Within ML-r²SCAN, paired O-on-S and S-on-O antisites in Bi2O2S [P-3m1, no. 164] (charge: 0) is found to have a formation energy of a close antisite pair of 2.7 eV. Within ML-r²SCAN, Ge and Nb on each other's sites in Nb2Co16Cu3Ge10 [Ima2] (charge: 0) is found to have a formation energy of a close antisite pair of 1.3 eV. Paired Re-on-Hf and Hf-on-Re antisites in intermetallic HfRe2 [P63/mmc, no. 194] (charge: 0) was studied in ML-r²SCAN, where its formation energy of a close antisite pair equals 3.1 eV. Paired La-on-Si and Si-on-La antisites in nickel lanthanum silicide (Ni2LaSi) [P4/mmm, no. 123] (charge: 0) was studied in ML-r²SCAN, where its formation energy of a close antisite pair equals 3.5 eV. Pd and Si on each other's sites in PdSiO3 [Pc] (charge: 0) was studied in ML-r2SCAN+U, where its formation energy of a close antisite pair equals 4.3 eV. Paired Sc-on-Y and Y-on-Sc antisites in intermetallic ScYPd2Ga2 [P-3m1, no. 164] (charge: 0) was studied in ML-r²SCAN, where its formation energy of a close antisite pair equals 0.2 eV. Within ML-r²SCAN, paired Ag-on-Pt and Pt-on-Ag antisites in intermetallic PtAg2 [I4/mmm, no. 139] (charge: 0) is found to have a formation energy of a close antisite pair of 0.0 eV. Paired La-on-Y and Y-on-La antisites in Ir8In8ScY3La4 [Fm-3, no. 202] (charge: 0) was studied in ML-r²SCAN, where its formation energy of a close antisite pair equals 0.0 eV. Within ML-r²SCAN, paired Ge-on-W and W-on-Ge antisites in GeWS4 [Pnna, no. 52] (charge: 0) is found to have a formation energy of a close antisite pair of 2.4 eV. Within ML-r²SCAN, paired Y-on-Ti and Ti-on-Y antisites in intermetallic TiY2 [Cmcm, no. 63] (charge: 0) is found to have a formation energy of a close antisite pair of 1.1 eV. Paired Mn-on-Rh and Rh-on-Mn antisites in lanthanum manganese rhodium phosphide (La2Mn3RhP4) [P-4m2, no. 115] (charge: 0) was studied in ML-r²SCAN, where its formation energy of a close antisite pair equals 0.2 eV. Paired Y-on-Ge and Ge-on-Y antisites in yttrium iron germanide (Y3Fe4Ge4) [C2/m, no. 12] (charge: 0) was studied in ML-r²SCAN, where its formation energy of a close antisite pair equals 3.3 eV. Within ML-r²SCAN, paired Mn-on-Sb and Sb-on-Mn antisites in hafnium manganese antimonide (Hf6MnSb2) [P-62m, no. 189] (charge: 0) is found to have a formation energy of a close antisite pair of 1.3 eV. Within ML-r²SCAN, paired N-on-O and O-on-N antisites in K3NSeO3 [R3c, no. 161] (charge: 0) is found to have a formation energy of a close antisite pair of 2.4 eV. Within ML-r²SCAN, paired Eu-on-Ag and Ag-on-Eu antisites in europium silver silicide (Eu2AgSi3) [Fddd, no. 70] (charge: 0) is found to have a formation energy of a close antisite pair of 3.0 eV. Within ML-r²SCAN, Al and Zr on each other's sites in Zr3Al2O [P4132] (charge: 0) is found to have a formation energy of a close antisite pair of 2.7 eV. Within ML-r2SCAN+rVV10, S and Ac on each other's sites in AcBiOS2 [P4/nmm] (charge: 0) is found to have a formation energy of a close antisite pair of 7.5 eV. Ag and Ga on each other's sites in AgGa3P2Se2 [P-4m2] (charge: 0) was studied in ML-r2SCAN+rVV10, where its formation energy of a close antisite pair equals 1.1 eV. Within ML-r²SCAN, paired Ca-on-Ta and Ta-on-Ca antisites in calcium tantalum oxide (CaTa2O6) [Pnma, no. 62] (charge: 0) is found to have a formation energy of a close antisite pair of 4.0 eV. Paired F-on-Y and Y-on-F antisites in Y6O5F8 [P1, no. 1] (charge: 0) was studied in ML-r²SCAN, where its formation energy of a close antisite pair equals 5.5 eV. Within ML-r²SCAN, Ga and Zn on each other's sites in Sc4ZnGa3 [I4/mmm] (charge: 0) is found to have a formation energy of a close antisite pair of 0.0 eV. Within ML-r²SCAN, paired B-on-Be and Be-on-B antisites in Al2Be4Y2B21P3 [F-43m, no. 216] (charge: 0) is found to have a formation energy of a close antisite pair of 1.5 eV. Paired Hf-on-Te and Te-on-Hf antisites in hafnium telluride (HfTe4) [P21/m, no. 11] (charge: 0) was studied in ML-r²SCAN, where its formation energy of a close antisite pair equals 2.6 eV. Fe and Pd on each other's sites in MnFe7Pd20 [C2/c] (charge: 0) was studied in ML-r²SCAN, where its formation energy of a close antisite pair equals 0.1 eV. Paired Ni-on-Si and Si-on-Ni antisites in NiSi2P3 [Imm2, no. 44] (charge: 0) was studied in ML-r²SCAN, where its formation energy of a close antisite pair equals 1.9 eV. Within ML-r²SCAN, paired Ru-on-Si and Si-on-Ru antisites in ruthenium silicide (RuSi) [Pm-3m, no. 221] (charge: 0) is found to have a formation energy of a close antisite pair of 4.0 eV. Paired Se-on-Si and Si-on-Se antisites in SiSe2 [P63/mmc, no. 194] (charge: 0) was studied in ML-r2SCAN+rVV10, where its formation energy of a close antisite pair equals 3.5 eV. Within ML-r²SCAN, paired Te-on-Au and Au-on-Te antisites in lanthanum gold telluride (LaAuTe) [P4/nmm, no. 129] (charge: 0) is found to have a formation energy of a close antisite pair of 2.0 eV. Within ML-r²SCAN, paired Co-on-In and In-on-Co antisites in intermetallic CoIn2 [P4/mmm, no. 123] (charge: 0) is found to have a formation energy of a close antisite pair of 2.3 eV. Paired U-on-Ca and Ca-on-U antisites in calcium bismuth uranium oxide (CaBiUO2) [I4mm, no. 107] (charge: 0) was studied in ML-r²SCAN, where its formation energy of a close antisite pair equals 1.2 eV. Zr and Ta on each other's sites in Zr2TaN3 [P63/mmc] (charge: 0) was studied in ML-r²SCAN, where its formation energy of a close antisite pair equals 0.6 eV. Mn and Sn on each other's sites in Nb6MnSn [Pm-3] (charge: 0) was studied in ML-r²SCAN, where its formation energy of a close antisite pair equals 0.4 eV.